1. Al3GaCu4Ir (space group P4/mmm): ML-r2SCAN Im(ε) at 633 nm 24
2. TiVO<sub>4</sub>(NO<sub>3</sub>) (space group P2<sub>1</sub>/m, monoclinic): ML-DD-r²SCANH with spin-orbit coupling difference between the lowest direct and fundamental band gaps (E<sub>dir</sub> − E<sub>g</sub>) in DD-r2SCANH 0.03 eV
3. Ba<sub>2</sub>SrInSn<sub>2</sub>As<sub>12</sub> (space group P4mm, tetragonal): ML-r²SCAN+rVV10 N(E<sub>F</sub>) including spin-orbit coupling 0.23 per eV per atom
4. AuKSe<sub>2</sub> (space group Cc, monoclinic): ML-DD-r²SCANH with spin-orbit coupling difference between the lowest direct and fundamental band gaps (E<sub>dir</sub> − E<sub>g</sub>) in DD-r2SCANH 0.31 eV
5. Cu<sub>2</sub>In<sub>2</sub>SeS<sub>3</sub> (space group C2, monoclinic), Br substituting for Se, at the allowed chemical potentials that minimize its formation energy: ML-r²SCAN with HSE06 band edges (remark: further charges may be stable) defect formation energy ΔH<sub>D</sub>,q (q = -1, E<sub>F</sub> = E<sub>V</sub>) 2.7 eV
6. Nb<sub>2</sub>FeSc<sub>3</sub> (space group P6<sub>3</sub>/mmc, hexagonal): ML-r2SCAN maximum atomic magnetic moment μ<sub>max</sub> 2.3 Bohr magnetons
7. KAlO<sub>2</sub> (space group Fdd2, orthorhombic): ML-r2SCAN atomisation energy per atom 5.3 eV/atom
8. ZrSc<sub>4</sub>Ni<sub>13</sub>Mo<sub>2</sub> (space group I4/m, tetragonal), (110) face: ML-r2SCAN tensile surface stress τ averaged over in-plane directions 1.7 N/m